Sc₂Au₂Ge₃ (scandium gold germanide) in Cmcm, No. 63 / ML-r2SCAN / absorptive part of the interband relative permittivity at 1 eV: 30.9
intermetallic CoAgSr₂ in P4/mmm, No. 123 / ML-r2SCAN / absorptive part of the interband relative permittivity at 1 eV: 24.4
intermetallic LaNi₂Rh in R3̄m, No. 166 / ML-r2SCAN / absorptive part of the interband relative permittivity at 1 eV: 45.0
OsSe2 in P-3m1 / ML-r²SCAN+rVV10 / absorptive part of the interband relative permittivity at 1 eV: 17.7
intermetallic Zn₃Cu₂Pd₂₈W₆ in P4/mmm, No. 123 / ML-r2SCAN / absorptive part of the interband relative permittivity at 1 eV: 56
Y₂SiSnRh in P1̄, No. 2 / ML-r2SCAN / absorptive part of the interband relative permittivity at 1 eV: 24.5
intermetallic La₃Sc in Cmmm, No. 65 / ML-r2SCAN / absorptive part of the interband relative permittivity at 1 eV: 53.3
SrTh3N4 in R-3m / ML-r2SCAN / absorptive part of the interband relative permittivity at 1 eV: 8.9
YSc3Al4Zn11In3 in P4/nbm / ML-r2SCAN / absorptive part of the interband relative permittivity at 1 eV: 45.4
intermetallic La₄Au₅In in P4/mmm, No. 123 / ML-r2SCAN / absorptive part of the interband relative permittivity at 1 eV: 34.6
intermetallic Hf₃Ag₄Ga₄ in Immm, No. 71 / ML-r2SCAN / absorptive part of the interband relative permittivity at 1 eV: 31.7
Hf3ZrPt2 in P4/mmm / ML-r2SCAN / absorptive part of the interband relative permittivity at 1 eV: 40.7
Y₈N₅ (yttrium nitride) in R3̄m, No. 166 / ML-r2SCAN / absorptive part of the interband relative permittivity at 1 eV: 18.3
intermetallic Na₂Zn₃ in Immm, No. 71 / ML-r2SCAN / absorptive part of the interband relative permittivity at 1 eV: 29.5
B₈C₃ON₃ in R3̄m, No. 166 / ML-r2SCAN / absorptive part of the interband relative permittivity at 1 eV: 2.64
La₂NiPtC (lanthanum nickel platinum carbide) in P4/mmm, No. 123 / ML-r2SCAN / absorptive part of the interband relative permittivity at 1 eV: 18.2